Machine-learning estimates, not calculations

When interstitial Cr next to interstitial N in 4H-SiC (P63mc) is calculated with ML-HSE, the binding energy of the complex (energy released on pairing) for Cr<sub>i</sub><sup>+</sup> + N<sub>i</sub><sup>0</sup> → (Cr<sub>i</sub>–N<sub>i</sub>)<sup>+</sup> is 2.16 eV.